ThFeB4 (Pbam, orthorhombic)
functional: ML-DFT (r2SCAN)
largest atomic moment: 1.61 μB

BaGdIr3O3 (Cmce, orthorhombic)
functional: ML-DFT (r2SCAN)
largest atomic moment: 7.0 μB

Ba3MnSe5 (R-3)
functional: ML-r2SCAN+rVV10
largest atomic moment: 3.54 μB

SrCo3Ru3As4 (P-6m2, hexagonal)
functional: ML-DFT (r2SCAN)
largest atomic moment: 1.51 μB

Nb2Ag5P3Ir5O25 (Ima2)
functional: ML-HSE06+D3
largest atomic moment: 0.319 μB

K2Mo2Pd2O9 (Immm, orthorhombic)
functional: ML-DFT (r2SCAN)
largest atomic moment: 0.64 μB

CoBr3 (Pnma, orthorhombic)
functional: ML-r2SCAN+U
largest atomic moment: 2.56 μB

Ba3CdNi (Cmcm)
functional: ML-r2SCAN+rVV10
largest atomic moment: 0.170 μB